These calculated values have been blurred a little, so none is exact.

The ΔE for impurity transfer (bulk Si → bulk Si₀.₅Ge₀.₅) that approximate HSE assigns to Zn_Ge or Zn_Si at the Si₀.₅Ge₀.₅/Si(111) interface (impurity sheet density 1.95×10¹⁴ cm⁻²) (remark: the alloy is an ordered stand-in) is -0.64 eV.
In the approximate r²SCAN description of S in place of Ge at the interface of GaAs on Ge(110) (1.46×10¹⁴ per cm²) (remark: another sort of site lies lower), the change in ΔE_v and ΔE_c (GaAs − Ge) is 0.4 eV.
According to approximate r2SCAN (Ansatz, on VASP's structure, k points: 4), the change in electron barrier height (ΔΦ_B,n) for Al_Si at the a-Ti₀.₅₀(Si,Ge)0.50/Si₀.₅Ge₀.₅ contact (sample 3, plane 3, site 1, neighbours: 2 Ge, 2 Si) equals 0.33 eV.
Next is the InP–In₀.₄₃₇₅Ga₀.₅₆₂₅As₀.₇₅P₀.₂₅ heterointerface, coherently strained to (110)-oriented InP, where approximate HSE06 with spin–orbit coupling puts the valence band offset ΔE_v (positive if lower in In₀.₄₃₇₅Ga₀.₅₆₂₅As₀.₇₅P₀.₂₅) at about -0.37 eV.
The predicted three-dimensional migration energy for Cu migration by the vacancy mechanism in Pt (Fm-3m, fcc, on Pt's site, paired with a vacancy of Pt), using approximate r²SCAN, is about 1.17 eV.
